# Surrogate-model predictions for materials that may not exist

Crystal & Symmetry & Theory & Predicted blueshift of the absorption onset from the bandgap [eV] \\
\hline
C$_{13}$H$_{10}$BrN$_{3}$O$_{2}$ & P$\bar{1}$ & ML-r2SCAN+rVV10 shifted to the HSE06 gap & 0.06 \\
KMn3Tl9MoCl24 & P3m1 & ML-r2SCAN+U+rVV10 shifted to the HSE06 gap & 0.40 \\
Ba$_{3}$Sc$_{2}$Se$_{2}$S$_{4}$ & P2$_{1}$ & ML-r2SCAN+rVV10 shifted to the HSE06 gap & 0.46 \\
LiNi$_{2}$AtO$_{6}$ & R3 & ML-r2SCAN+U shifted to the HSE06 gap & 0.28 \\
Be$_{9}$Zn$_{3}$Sn$_{2}$Te$_{12}$S$_{2}$ & C2/c & ML-r2SCAN+rVV10 shifted to the HSE06 gap & 0.46 \\
RbBeI$_{3}$ (rubidium beryllium iodide) & C2/m & ML-r2SCAN+rVV10 shifted to the HSE06 gap & 0.21 \\
Co5Cr2O2(PO4)4 & C2 & ML-r2SCAN+U shifted to the HSE06 gap & 0.16 \\
Cs$_{4}$KRbAg$_{2}$F$_{12}$ & P2$_{1}$/c & ML-r2SCAN+rVV10 shifted to the HSE06 gap & 0.04 \\